Machine-learning estimates, not calculations

Within surrogate r²SCAN+rVV10, the hexagonal close-packed Os(0001)/rhombohedral RbTbSe2(10-14) interface (remark: this method failed a lab check: work of separation) is found to have an ideal work of separation (W_sep) of 1.33 J/m². the trigonal CaI2(0001)/tetragonal BaTiO3(110) interface was studied in surrogate r²SCAN+rVV10, where its ideal work of separation (W_sep) equals 0.27 J/m². Within surrogate r²SCAN+rVV10, the cubic InP(100)/t-ZrO2(001) interface is found to have an ideal work of separation (W_sep) of 0.59 J/m². Within surrogate r²SCAN+rVV10, I4/mcm Fe2B(001) on Cmcm ZrSi2(010) is found to have an ideal work of separation (W_sep) of 5.05 J/m².